Estimated by a model fitted to DFT

Si, platinum-silicon pair (Pt_Si–Si_i) by surrogate HSE → binding energy (positive if they attract) (between neutral defects) 2.51 eV
argutite (GeO2), manganese-sulfur pair (Mn_Ge–S_O) by ML-estimated HSE → binding energy (positive if they attract) (Fermi level at the conduction band's bottom) 0.27 eV
monoclinic HfO2, iron-hydrogen pair (Fe_i–H_i) by ML-predicted HSE (remark: shallow levels aren't counted) → transition level above valence band (+4/+3) 1.55 eV
4H-SiC (P6_3mc), chlorine-nitrogen pair (Cl_i–N_i) by ML-predicted HSE → binding energy (positive if they attract) (between neutral defects) 3.32 eV
α-Al2O3, beryllium-strontium pair (Be_Al–Sr_Al) by estimated HSE → binding energy (positive if they attract) (Be_Al(0) + Sr_Al(0) → Be_Al–Sr_Al(0)) 1.43 eV
beta-Ga2O3, zinc-cobalt pair (Zn_Ga–Co_i) by ML-HSE → binding energy (positive if they attract) (between neutral defects) 3.89 eV
c-In2O3, iron-sulfur pair (Fe_In–S_O) by surrogate HSE → binding energy (positive if they attract) (Fe_In(0) + S_O(+1) → Fe_In–S_O(+1)) 1.22 eV
AlN (aluminum nitride), magnesium-scandium pair (Mg_Al–Sc_Al) by estimated HSE → binding energy (positive if they attract) (Mg_Al(0) + Sc_Al(0) → Mg_Al–Sc_Al(0)) 0.04 eV
MgO (Fm-3m), C on O's site next to N on O's site by ML-HSE (remark: shallow levels aren't counted) → transition level below conduction band (+3/+2) 4.23 eV
zinc-blende InP (F-43m), Mg on In's site next to Sc on In's site by estimated HSE → binding energy (positive if they attract) (between neutral defects) -0.02 eV
beta-Si3N4 (P63/m), As on Si's site next to Mg on Si's site by surrogate HSE (remark: shallow levels aren't counted) → transition level below conduction band (-1/-3) 1.22 eV
bixbyite Sc2O3, tantalum-zinc pair (Ta_Sc–Zn_Sc) by ML-predicted HSE → binding energy (positive if they attract) (between neutral defects) 4.21 eV
garnet Al5Y3O12 (Ia-3d), diffusion of the S_O-V_O complex, neutral by ML-HSE → migration barrier 3.82 eV
2H-MoS2, nickel-silicon pair (Ni_Mo–Si_Mo) by estimated HSE → binding energy (positive if they attract) (Fermi level at mid-gap) 0.21 eV
rutile SnO2, hafnium-magnesium pair (Hf_Sn–Mg_Sn) by ML-predicted HSE → binding energy (positive if they attract) (Hf_Sn(0) + Mg_Sn(+1) → Hf_Sn–Mg_Sn(+1)) 0.57 eV
Ge, gallium-zinc pair (Ga_Ge–Zn_Ge) by surrogate HSE → binding energy (positive if they attract) (Fermi level at the conduction band's bottom) -0.88 eV